Estimates, from a fitted model

ML-estimated temperature of fusion [K]:
FeCl5: 330
MnBiPt: 1200
Nb3Pb2Se2: 1400
MgI20B2F28 (P-1): 420
LiAl3: 950
Ca0.36Ba0.64F2: 1500
Ga2Pb: 400
CsSn2I5 (I4/mcm): 640
Dy26Ag8Al9: 1200
K13La3Se2Br30: 770
MnDyPrTe4: 1500
YbGe: 1500
CrP2Te6Ag: 880
PbNi4: 1300
MgAg2: 1100
GePt3: 1400
B2Ni: 1700
Dy3B5O12: 1800
LiBa: 690
Nb2Tl4Te11: 840
BaRh5: 1800
Ce2SiSn2Pt: 1700
GaNi2Si (Fm-3m): 1300
Cs2SnFeSe4: 1000